La2TbVS6 (lanthanum terbium vanadium sulfide) [P21/c, monoclinic], 300 K / ML-r2SCAN meta-GGA / median lifetime of the phonons responsible for heat conduction 10.5 ps
MnSn(PO4)2 [P21/m, monoclinic], 300 K / ML-r²SCAN+U / median lifetime of the phonons responsible for heat conduction 14.4 ps
Cd3OCl4 [P213, cubic], 300 K / ML-r2SCAN meta-GGA / median lifetime of the phonons responsible for heat conduction 10.7 ps
Ba3Pr3I5Br10 [Fdd2, orthorhombic], 300 K / ML-r²SCAN+rVV10 / median lifetime of the phonons responsible for heat conduction 5.9 ps
CdThMo3O12 (cadmium thorium molybdenum oxide) [P63/m, hexagonal], 300 K / ML-r2SCAN meta-GGA / median lifetime of the phonons responsible for heat conduction 4.7 ps
CaMoPtO6 [C2/c], at 300 K / ML-r²SCAN+U / median lifetime of the phonons responsible for heat conduction 8.7 ps
SrSeO4 [I41/a, tetragonal], 300 K / ML-r2SCAN meta-GGA / median lifetime of the phonons responsible for heat conduction 5.0 ps
RbGaS3 (rubidium gallium sulfide) [P21/c, monoclinic], 300 K / ML-r²SCAN+rVV10 / median lifetime of the phonons responsible for heat conduction 3.88 ps
Mn3ZrO8 (manganese zirconium oxide) [R-3m, rhombohedral], 300 K / ML-r²SCAN+U+rVV10 / median lifetime of the phonons responsible for heat conduction 15.4 ps
BaIn2Te4 [I422], at 300 K / ML-r²SCAN+rVV10 / median lifetime of the phonons responsible for heat conduction 16.4 ps
AlOF [Cmmm, orthorhombic], 300 K / ML-r2SCAN meta-GGA / median lifetime of the phonons responsible for heat conduction 3.67 ps
NaS2 (sodium sulfide) [P-1, triclinic], 300 K / ML-r²SCAN+rVV10 / median lifetime of the phonons responsible for heat conduction 2.83 ps